Machine-learning estimates, not calculations

A vacant Hf site complexed with Y on the Hf site in m-hafnium dioxide was studied in ML-estimated DFT-HSE06, where its binding energy (positive if they attract) (Fermi level at the host's own trapped hole's level) equals 0.16 eV.